- Al2PtCa (space group Cmcm), (010) face: ML-BEEF-vdW, on RPBE's structures O adsorption energy (BEEF-vdW) -2.04 eV
- amorphous As70Mg19Y11 oxide: ML-HSE (remark: a learned potential made the glass) predicted bandgap with tail states 4.56 eV
- NbGa3/Ge(110) Schottky junction: ML-r²SCAN interfacial energy γ 1.07 J m-2
- antimonene monolayer in contact with Cu(111): ML-r2SCAN+rVV10 with HSE06 band edges (remark: this method failed a lab check) Schottky barrier Φ_n 0.69 eV
- CoZr3S6 (space group Cm): ML-r²SCAN K_0 57 GPa
- NbAlSr4O8 (space group P21/c), point defect Fe_Nb: ML-HSE (remark: further charges may be stable) (0/−) level relative to the valence band maximum 1.28 eV
- CoAlCl6 (space group C2), (10-1) surface: an ML model of the study of adsorption in HSE06 (starting from r2SCAN's structures) CO adsorption energy (HSE06) -0.54 eV
- BeZnTe2 (space group Pmn21), point defect Pt_Zn: ML-r2SCAN+rVV10 with HSE06 band edges (remark: further charges may be stable) (0/−) level relative to the valence band maximum 0.83 eV
- tungsten silicon calcium oxynitride glass (W0.4Si0.3Ca0.3O1.255N0.564): ML-r2SCAN+rVV10 (remark: a learned potential made the glass) tensile modulus 80 GPa
- amorphous Sn60Ni15In13P12 oxide: ML-r2SCAN+rVV10 (remark: a learned potential made the glass) tensile modulus 110 GPa
- half-Heusler lithium zinc phosphide: ML-HSEsol (remark: without LO-TO splitting) ω_max(Γ) 372 cm⁻¹
- Pmmn Cu3Sn(001) covered by Fm-3m Al(111): ML-r2SCAN+rVV10 (remark: this method failed a lab check) work of separation W_sep 1.87 J m-2
- NaCeC2O6 (space group P-3m1): ML-HSE high-frequency relative permittivity 2.69
- AgKAs2O6 (space group P21/c), (110) face: ML-r²SCAN ionization energy 5.59 eV
- Rb2Ca3F8 (space group R-3m): ML-r2SCAN+U K_0 37.4 GPa
- InPd2Sc2 (space group P4/mbm): ML-r²SCAN E_f -0.86 eV per atom
- Co3La2Ge (space group R-3m), (10-14) face: ML-r²SCAN work function φ 2.71 eV
- CdBe2S3 (space group Fdd2): ML-r2SCAN+rVV10, averaged at 300 K mean hole effective mass m_h* 0.94 m_e
- Cu2NaPSe4 (space group I-42m), point defect H_i, defect formation energy minimized over growth conditions: ML-r2SCAN+rVV10 with HSE06 band edges (remark: further charges may be stable) energy of defect formation with the Fermi level at the gap centre 1.52 eV
- amorphous Al84Mg13As3 oxide: ML-HSE (remark: a learned potential made the glass) predicted bandgap with tail states 4.97 eV
- NiAgSbS3 (space group P212121), point defect N_S: ML-HSE (remark: further charges may be stable) (0/−) level relative to the valence band maximum 0.30 eV
- Fddd TiSi2(010) on P63mc AlN(10-10), coincidence cell 3: ML-r2SCAN+rVV10 with HSE06 band edges (remark: this method failed a lab check) Schottky barrier Φ_n 2.42 eV
- WSi2N4 monolayer in contact with Sn(101): ML-r2SCAN+rVV10 with HSE06 band edges (remark: this method failed a lab check) Schottky barrier Φ_n 1.09 eV
- Ti3VO8 (space group C222): ML-r2SCAN+U, without spin-orbit coupling, over all directions CBM effective mass 2.71 m_e
- Be4Te3S (space group Pmm2): ML-r2SCAN+rVV10 isotopically pure average lattice thermal conductivity at 300 K (r2SCAN, BTE) 47 W/(m·K)
- P-43m Cu3TaSe4(110)/I4/m CsAgO(110): ML-r2SCAN+rVV10 with HSE06 band edges valence band offset E_v(Cu3TaSe4) − E_v(CsAgO) 0.51 eV
- a-Zr0.7Cd0.3O1.7–GaN interface: ML-r2SCAN with hybrid band edges (remark: a learned potential made the glass; this method failed a lab check) CBO (barrier for electrons) 0.81 eV
- Ti3Y (space group Pmmn): ML-r²SCAN plasma frequency 2.31 eV
- InSc3S (space group Pm-3m), one indium and one sulfur atom with their lattice sites swapped, charge: 0: ML-r²SCAN formation energy of a close antisite pair 2.47 eV
- a-ZrO2/Pb3Y interface: ML-r²SCAN (remark: a learned potential made the glass) unrelaxed interfacial separation energy per unit area 1.54 J m-2
- SrY2MgS5 (space group C2): ML-HSE06 with spin-orbit coupling where it matters, over all directions CBM effective mass 0.53 m_e
- R-3m YOF(0001) covered by P42/mnm RuO2(110): ML-r2SCAN+rVV10 (remark: this method failed a lab check) work of separation W_sep 0.76 J m-2